These calculated values have been blurred a little, so none is exact.

Within approximate r²SCAN, the (0/+1) charge transition level above the VBM for the Zn_Al–Li_Al complex in AlN comes to -0.61 eV.
Applied to Al on Hf's site in HfZrO4 (Pc, an ordered alloy) (remark: the host may rearrange around Al_Hf(+1)), approximate r²SCAN gives the (0/+1) charge transition level above the VBM as about 0.17 eV.
Modelling the v_P–Mg_Ga complex in GaP with approximate HSE, one finds that the (0/+2) charge transition level above the VBM is 0.71 eV.
Applied to O on N's site next to a vacancy of N in wurtzite AlN (P63mc) (remark: O_N–v_N(+4) may not be converged), approximate HSE gives the (+2/+4) charge transition level above the VBM as 0.21 eV.
Going by approximate PBE0, the (−2/0) charge transition level above the VBM for the H_i–Y_Zr complex in zircon (ZrSiO4) should be 5.51 eV.
The (−1/0) charge transition level above the VBM obtained with approximate HSE for the N_i–Fe_Ga complex in GaN is 2.30 eV.
In this work, the (0/+3) charge transition level above the VBM for the N_O–Ge_In complex in bixbyite In2O3 (#206) at the approximate r²SCAN level is about 1.0 eV.
This section concerns Mg_B in hexagonal BN, whose (−1/0) charge transition level above the VBM in approximate PBE0 is 2.4 eV.
Evaluating the (0/+1) charge transition level above the VBM for the v_Zn–F_O complex in ZnO with approximate HSE gives about 0.5 eV.
The approximate HSE value of the (−2/0) charge transition level above the VBM for the Zn_Al–Ge_Al complex in α-Al2O3 is about 6.53 eV.
